Output of a DFT surrogate for real and hypothetical materials (not simulated directly).

* MgNiAl [R3]: ML-r²SCAN shear wave velocity 3.61 km/s
* BaMn2CrO8 [P-3, trigonal]: ML-r2SCAN+U+rVV10 shear wave velocity 3.03 km/s
* Sr3Pt2CuMg3 [P-62m, hexagonal]: ML-r²SCAN shear wave velocity 1.96 km/s
* La4MgRuGa2 [R-3m, rhombohedral]: ML-r²SCAN shear wave velocity 1.79 km/s
* Ge4H18Zr12 [C2/c]: ML-r2SCAN+rVV10 shear wave velocity 3.01 km/s
* YNi2Ga3 [P6/mmm]: ML-r²SCAN shear wave velocity 3.11 km/s
* SrCa2Y4ScS8 [P-6m2, hexagonal]: ML-r²SCAN shear wave velocity 3.61 km/s
* Sr2RhO3Si4 [P-4m2, tetragonal]: ML-r²SCAN shear wave velocity 3.31 km/s
* NaLa2Hf2AgAs4O18 [P-1, triclinic]: ML-r²SCAN shear wave velocity 2.60 km/s
* Ca2Ni2In [P4/mbm]: ML-r²SCAN shear wave velocity 2.41 km/s
* Ca2In3Bi3 [Pmmm]: ML-r2SCAN+rVV10 shear wave velocity 1.26 km/s
* C8H20N2O4 [P-1, triclinic]: ML-r2SCAN+rVV10 shear wave velocity 2.37 km/s